# Machine-learning estimates for real and hypothetical materials (not simulated directly)

We ran ML-HSE06 + SOC on AlAs0.25P0.75/In0.125Al0.875As0.875P0.125 on In0.0625Al0.9375P(001) (remark: this method failed a lab check) and found that its valence band offset (first layer relative to the second layer) is -0.57 eV.

When the interface of AlxGa1−xSb (x = 0.375) with InP1−xSbx (x = 0.6875) on a (110) In0.125Al0.875Sb substrate is calculated with ML-HSE06 + SOC (remark: this method failed a lab check), the valence band offset (first layer relative to the second layer) is -0.05 eV.

We ran ML-HSE06 + SOC on the interface of AlxGa1−xAs (x = 0.375) with AlP on a (001) AlP substrate (remark: this method failed a lab check) and found that its valence band offset (first layer relative to the second layer) is 1.11 eV.

When MgS/Al0.3125Ga0.6875As0.5P0.5 on GaAs(001) is calculated with ML-HSE06 + SOC (remark: this method failed a lab check), the valence band offset (first layer relative to the second layer) is -2.23 eV.

When Zn0.375Cd0.375Mg0.25Se/In0.1875Ga0.8125As0.5Sb0.5 on GaAs0.125Sb0.875(001) is calculated with ML-HSE06 + SOC (remark: this method failed a lab check), the valence band offset (first layer relative to the second layer) is -1.38 eV.

When the interface of MgS1−xSex (x = 0.375) with AlxIn1−xP (x = 0.3125) on a (001) In0.375Al0.625As substrate is calculated with ML-HSE06 + SOC (remark: this method failed a lab check), the valence band offset (first layer relative to the second layer) is -1.53 eV.

When the interface of InxAl1−xSb (x = 0.5) with InxAl1−xSb (x = 0.5625) on a (110) In0.9Ga0.1As substrate is calculated with ML-HSE06 + SOC (remark: this method failed a lab check), the valence band offset (first layer relative to the second layer) is -0.04 eV.

When In0.625Ga0.375As0.5625P0.4375/In0.8125Al0.1875As on InP(001) is calculated with ML-HSE06 + SOC (remark: this method failed a lab check), the valence band offset (first layer relative to the second layer) is -0.13 eV.